Estimated by a model fitted to DFT

Calculations on NaCl-type NdS(100)/cubic BP(100) with estimated r²SCAN+rVV10 (remark: this method failed a lab check: work of separation) yield an interfacial work of separation of 1.82 J m⁻².
With estimated r²SCAN+rVV10, we obtain for P-6m2 ZrTe(10-11) on Pnma PtGe(101) an interfacial work of separation of 2.59 J m⁻².
Calculations on tetragonal Mo2B(211)/bct In(001) with estimated r²SCAN+rVV10 yield an interfacial work of separation of 2.48 J m⁻².
Calculations on tetragonal TiAl(001)/hexagonal LaBr3(10-10) with estimated r²SCAN+rVV10 (remark: this method failed a lab check: work of separation) yield an interfacial work of separation of 0.81 J m⁻².
Calculations on tetragonal Ti5Si4(001)/hexagonal Co(0001) with estimated r²SCAN+rVV10 yield an interfacial work of separation of 3.77 J m⁻².
With estimated r²SCAN+rVV10, we obtain for Pm-3m YZn(111) on Pm-3m TiRu(111) an interfacial work of separation of 3.83 J m⁻².
Calculations on Fm-3m Ca(100) on R-3m Sr3P2O8(0001) with estimated r²SCAN+rVV10 (remark: this method failed a lab check: work of separation) yield an interfacial work of separation of 0.5 J m⁻².
With estimated r²SCAN+rVV10, we obtain for P-6m2 WN(10-12) on R-3m RbHoS2(0001) (remark: this method failed a lab check: work of separation) an interfacial work of separation of 0.43 J m⁻².
With estimated r²SCAN+rVV10, we obtain for tetragonal Zr5Te4(110)/cubic PtSn2(110) an interfacial work of separation of 1.1 J m⁻².
Calculations on hexagonal Co(10-11)/bct In(101) with estimated r²SCAN+rVV10 yield an interfacial work of separation of 2.44 J m⁻².
Calculations on NaCl-type NdS(100)/rhombohedral RbHoSe2(11-20) with estimated r²SCAN+rVV10 (remark: this method failed a lab check: work of separation) yield an interfacial work of separation of 0.76 J m⁻².
With estimated r²SCAN+rVV10, we obtain for Rh(001) on C-ended Ti3AlC(111) (antiperovskite structure) (remark: this method has passed no lab check, and failed one on pairs that react) an interfacial work of separation of 5.68 J m⁻².
Calculations on R-3m KErS2(10-14) on F-43m SiGe(110) with estimated r²SCAN+rVV10 yield an interfacial work of separation of 0.78 J m⁻².
Calculations on hexagonal Pt2B(10-10)/antiperovskite Ti3AlC(111) with estimated r²SCAN+rVV10 yield an interfacial work of separation of 4.99 J m⁻².
With estimated r²SCAN+rVV10, we obtain for perovskite Ti3AlN(100)/hexagonal WC(10-11) an interfacial work of separation of 4.08 J m⁻².
Calculations on Pmmn RuB2(001) on P213 PtAl(110) with estimated r²SCAN+rVV10 yield an interfacial work of separation of 3.9 J m⁻².
With estimated r²SCAN+rVV10, we obtain for cubic Laves phase YNi2(100)/trigonal Ti3O(10-11) an interfacial work of separation of 3.74 J m⁻².
Calculations on the W-terminated W2B(001) (CuAl2 structure)–Ni(001) interface with estimated r²SCAN+rVV10 (remark: this method has passed no lab check, and failed one on pairs that react) yield an interfacial work of separation of 5.29 J m⁻².
With estimated r²SCAN+rVV10, we obtain for cubic Co2MnSi(110)/cubic BaSnO3(100) (remark: this method failed a lab check: work of separation) an interfacial work of separation of 1.97 J m⁻².
With estimated r²SCAN+rVV10, we obtain for Cmcm YGe3(010) on I-42m Cu2HgSiTe4(001) (remark: this method failed a lab check: work of separation) an interfacial work of separation of 1.73 J m⁻².
With estimated r²SCAN+rVV10, we obtain for face-centered cubic Au(110)/SiO2(100) [I-42d] (remark: this method failed a lab check: work of separation) an interfacial work of separation of 1.6 J m⁻².
Calculations on cubic BaF2(110)/cubic MgSe2(100) with estimated r²SCAN+rVV10 yield an interfacial work of separation of 0.55 J m⁻².
Calculations on the Co-terminated CoSi(111) (FeSi structure)–Pt3Sn(111) interface with estimated r²SCAN+rVV10 (remark: this method has passed no lab check, and failed one on pairs that react) yield an interfacial work of separation of 3.07 J m⁻².
Calculations on body-centered cubic V(110)/α-GaF3(01-12) with estimated r²SCAN+rVV10 (remark: this method failed a lab check: work of separation) yield an interfacial work of separation of 2.14 J m⁻².
Calculations on cubic ZrO2(110)/rhombohedral RbIO3(11-20) with estimated r²SCAN+rVV10 yield an interfacial work of separation of 1.27 J m⁻².
Calculations on I4/mmm In(101) on Pm-3m SmRh(110) with estimated r²SCAN+rVV10 yield an interfacial work of separation of 1.94 J m⁻².
Calculations on orthorhombic Ag2BaSnS4(010)/rhombohedral RbHoS2(0001) with estimated r²SCAN+rVV10 yield an interfacial work of separation of 0.27 J m⁻².
With estimated r²SCAN+rVV10, we obtain for cubic ScNiSb(110)/spinel MgSc2S4(110) an interfacial work of separation of 1.4 J m⁻².
Calculations on P-3m1 Nd2O2Se(0001) on Fm-3m SrTe(100) with estimated r²SCAN+rVV10 yield an interfacial work of separation of 0.45 J m⁻².
With estimated r²SCAN+rVV10, we obtain for Fm-3m Au(111) on Pm-3m ZrRu(100) an interfacial work of separation of 3.72 J m⁻².
With estimated r²SCAN+rVV10, we obtain for P63/mmc Ru(10-11) on Fm-3m Ac(111) an interfacial work of separation of 3.48 J m⁻².
Calculations on the LiF(110) (rock salt structure)–La(001) interface with estimated r²SCAN+rVV10 (remark: this method failed a lab check: a work of adhesion's change between two substrates) yield an interfacial work of separation of 0.62 J m⁻².